Compound, Method, Unrelaxed work of separation W_sep [J/m^2]
PbI₂ monolayer supported on HfTe₂, ML-r2SCAN+rVV10, 0.20